| Crystal | Space group | Functional | E_form [eV/atom] |
|---|---|---|---|
| ZnCO3·5H2O | P1 | ML-r²SCAN+rVV10 | -1.18 |